Predictions of a model fitted to DFT

cubic NTa3Zn3 (Fd-3m, cubic); ML-r2SCAN+rVV10; modulus of rigidity (G) 128 GPa
pyrochlore O7Ti2Tm2; ML-r2SCAN meta-GGA; modulus of rigidity (G) 114 GPa
hexagonal BBi2Ti6 (P-62m, hexagonal); ML-r2SCAN meta-GGA; modulus of rigidity (G) 66 GPa
monoclinic GeLa4Se4 (C2/m, monoclinic); ML-r2SCAN+rVV10; modulus of rigidity (G) 27.5 GPa
Ru6Ga5Ge (P-3m1); ML-r2SCAN meta-GGA; modulus of rigidity (G) 100 GPa
Co3Rh2Ir4 (C2/m); ML-r2SCAN meta-GGA; modulus of rigidity (G) 146 GPa
triclinic Cu3O14SnV4 (P1, triclinic); ML-r2SCAN+U; modulus of rigidity (G) 31.4 GPa
Y4MgTi7N8 (Pmn21); ML-DFT (PBEsol); modulus of rigidity (G) 99 GPa
rhombohedral ordered Sr0.75Ca0.25CeAs2 (R-3m, rhombohedral); ML-r2SCAN+rVV10; modulus of rigidity (G) 38.8 GPa
orthorhombic LaNiO3 (Pnma, orthorhombic); ML-r2SCAN+U; modulus of rigidity (G) 75 GPa
monoclinic Fe8IrSi2 (C2/m, monoclinic); ML-r2SCAN meta-GGA; modulus of rigidity (G) 74 GPa
monoclinic La2PtZn2 (C2/m, monoclinic); ML-r2SCAN meta-GGA; modulus of rigidity (G) 14.6 GPa
orthorhombic BiMg14Zr (Amm2, orthorhombic); ML-r2SCAN meta-GGA; modulus of rigidity (G) 20.7 GPa
orthorhombic Ca5N5V (Pbcm, orthorhombic); ML-r2SCAN meta-GGA; modulus of rigidity (G) 53 GPa
trigonal CoO6STl (P321, trigonal); ML-r2SCAN+U; modulus of rigidity (G) 67 GPa
monoclinic O7Sm2Sn2 (P21/c, monoclinic); ML-r2SCAN meta-GGA; modulus of rigidity (G) 50 GPa
Y3Au4Zn2 (Amm2); ML-r2SCAN+rVV10; modulus of rigidity (G) 28.9 GPa
orthorhombic Al4Y3Zn (Pmmn, orthorhombic); ML-r2SCAN meta-GGA; modulus of rigidity (G) 50 GPa
tetragonal Al8Cr4La (I4/mmm, tetragonal); ML-r2SCAN meta-GGA; modulus of rigidity (G) 80 GPa
orthorhombic ordered Cd0.4Zn0.6O (Pmn21, orthorhombic); ML-r2SCAN meta-GGA; modulus of rigidity (G) 27.9 GPa
tetragonal AlCa2NSn (P4/mmm, tetragonal); ML-r2SCAN meta-GGA; modulus of rigidity (G) 52 GPa
CaRhH3 (Pm-3m); ML-r2SCAN meta-GGA; modulus of rigidity (G) 55 GPa
AlH2P3O10·2H2O (P2/c); ML-r2SCAN+rVV10; modulus of rigidity (G) 25.9 GPa
AlInCuAgSe4 (P1); ML-r2SCAN+rVV10; modulus of rigidity (G) 19.6 GPa